Surrogate-model predictions

crystal, theory, work of separation W_sep [J m⁻²]
Na3AgO2(110) on top of BaMgF4(010), surrogate r2SCAN+rVV10, 0.72